* NiCr2O7 (P21/c): ML-HSE ion-clamped dielectric constant 3.60
* U2V2O11 (Pnn2): ML-r²SCAN and HSE06 ion-clamped dielectric constant 3.54